Estimates for ideal, clean interfaces

| Crystal | Functional | Remark | Work of separation per unit area [J/m^2] |
|---|---|---|---|
| platinum (111)/SrCaSn (001) interface | estimated r2SCAN+rVV10 | this method failed a lab check: work of separation | 2.87 |
| HoTl (110)/NaTmS2 (10-14) interface | estimated r2SCAN+rVV10 | this method failed a lab check: work of separation | 1.31 |